{"formula": "Ba3Li6Te3P4", "sg": "P2/m", "xc": "ML-r²SCAN+rVV10", "shear modulus [GPa]": 25.5}
{"formula": "cerium niobium nickel boride CeNb2Ni2B14", "sg": "P4mm, tetragonal", "xc": "ML-r2SCAN meta-GGA", "shear modulus [GPa]": 165}
{"formula": "intermetallic Ba4IrGa", "sg": "C2/c, monoclinic", "xc": "ML-r2SCAN meta-GGA", "shear modulus [GPa]": 7.6}
{"formula": "Te7O6F30", "sg": "P-1", "xc": "ML-r²SCAN+rVV10", "shear modulus [GPa]": 10.5}